Machine-learning estimates, not calculations

surrogate r2SCAN gives Cl atom at an interstitial site with charge -1 in Y2O3 (bixbyite) a kinetic barrier to long-range diffusion of 1.69 eV.